Rough figures, taken from calculations and perturbed at random.

Approximate r²SCAN puts the energy difference ΔE (In site in the 2nd In0.25Ga0.75As atomic plane minus main interfacial site) for Fe in place of Ga or In at the interface of In0.25Ga0.75As on GaAs(001) (1.56×10¹⁴ per cm²) at about 0.2 eV.
For magnesium substituted for germanium or silicon at the interface of Si0.5Ge0.5 grown on Si(110) (1.19×10¹⁴ per cm²) (remark: another sort of site lies lower; the alloy is an ordered stand-in), approximate r²SCAN gives the energy difference ΔE (Si site in the 2nd Si0.5Ge0.5 atomic plane minus main interfacial site) as about 0.0 eV.
For Ga- or In-site Ge at the In0.5Ga0.5P-on-GaAs(001) interface (1.56×10¹⁴ per cm²), the substitutional impurity energy on the indium site in the bulk region of In0.5Ga0.5P, referenced to the principal interface site expected from approximate r²SCAN is about 0.1 eV.
Approximate HSE | Mg in place of Ge or Si at the interface of Ge on Si(001) (1.69×10¹⁴ per cm²) | ΔE vs. main interface site (Ge site, Ge interior) | -0.1 eV
Going by approximate r²SCAN, the substitutional impurity energy on the gallium site in the bulk region of In0.5Ga0.5As, referenced to the principal interface site for Cd_Al, Cd_Ga or Cd_In at the In0.5Al0.5As/In0.5Ga0.5As(001) interface (1.44×10¹⁴ per cm²) should be 0.01 eV.
The short answer is that the approximate HSE energy with respect to the main interfacial site when replacing antimony in the first atomic layer of GaSb for S replacing Sb at the interface between InAs and the GaSb(001) substrate (1.33×10¹⁴ per cm²) is about -0.02 eV.
In this work, the energy difference ΔE (Ge site in the 2nd Si0.25Ge0.75 atomic plane minus main interfacial site) for substitutional Se on Ge or Si sites at the Ge/Si0.25Ge0.75(001) interface (1.59×10¹⁴ per cm²) (remark: the alloy is an ordered stand-in) at the approximate r²SCAN level is 0.0 eV.
The approximate HSE functional places the interstitial energy in the Si0.75Ge0.25 interior with respect to the main interface site for the hydrogen interstitial defect at the interface formed by Si0.75Ge0.25 on the (110) face of silicon (1.19×10¹⁴ per cm²) (remark: the alloy is an ordered stand-in) at 0.0 eV.
Entry for Al- or Ga-site Cd at the Al0.25Ga0.75As-on-GaAs(001) interface (1.56×10¹⁴ per cm²): approximate r²SCAN substitutional impurity energy on the gallium site in the bulk region of GaAs, referenced to the principal interface site = about -0.08 eV.
As for the Si0.5Ge0.5/Ge(001) heterojunction with an interfacial Ge or Si atom replaced by Al (1.55×10¹⁴ per cm²) (remark: the alloy is an ordered stand-in), the substitutional impurity energy on the germanium site in the bulk region of Si0.5Ge0.5, referenced to the principal interface site with approximate r²SCAN comes out at 0.2 eV.
In approximate r²SCAN, the energy with respect to the main interfacial site when replacing gallium in the first atomic layer of GaN associated with Al- or Ga-site Ge at the Al0.25Ga0.75N-on-GaN(0001) interface (2.85×10¹⁴ per cm²) is about -0.01 eV.
Here the substitutional impurity energy on the aluminum site in the bulk region of Al0.25Ga0.75N, referenced to the principal interface site for Al- or Ga-site Mg at the Al0.25Ga0.75N-on-GaN(0001) interface (2.85×10¹⁴ per cm²) is given by approximate r²SCAN as 0.15 eV.
For the substitutional impurity energy on the indium site in the bulk region of InP, referenced to the principal interface site for Mg in place of Al or In at the interface of In0.5Al0.5As on InP(001) (1.43×10¹⁴ per cm²), the approximate HSE value is 0.05 eV.
For the energy with respect to the main interfacial site when replacing gallium in the first atomic layer of GaAs of Sc in place of Al or Ga at the interface of Al0.25Ga0.75As on GaAs(001) (1.56×10¹⁴ per cm²), approximate r²SCAN yields 0.05 eV.
The approximate r²SCAN prediction for the energy at the Sb site in the seventh atomic layer of GaSb relative to the main interface site of S replacing Sb at the interface between InAs and the GaSb(001) substrate (1.33×10¹⁴ per cm²) is about 0.3 eV.
With exchange and correlation described by approximate r²SCAN, the ΔE vs. main interface site (In site, 3rd atomic layer of InP) for Al- or In-site Zn at the In0.5Al0.5As-on-InP(001) interface (1.43×10¹⁴ per cm²) is about 0.0 eV.
Result for Sn_Al, Sn_Ga or Sn_In at the In0.5Al0.5P/In0.5Ga0.5P(001) interface (1.55×10¹⁴ per cm²), approximate HSE level, substitutional impurity energy on the indium site in the bulk region of In0.5Al0.5P, referenced to the principal interface site: about 0.0 eV.
